Surrogate-model predictions

With surrogate r²SCAN+rVV10, we obtain for the orthorhombic RuB₂(100)/rhombohedral Sr₂NI(10-14) interface (remark: this method failed a lab check: work of separation) a work of separation of 2.12 J/m². With surrogate r²SCAN+rVV10, we obtain for Pm-3m RuAl(100) on Fm-3m Co(110) a work of separation of 4.29 J/m². With surrogate r²SCAN+rVV10, we obtain for the cubic TiN(100)/monoclinic Ga₄GeO₈(001) interface (remark: this method failed a lab check: work of separation) a work of separation of 1.69 J/m². Calculations on P63/mcm Zr5Al3C(10-10) on P21/c NdS2(010) with surrogate r²SCAN+rVV10 (remark: this method failed a lab check: work of separation) yield a work of separation of 2.09 J/m².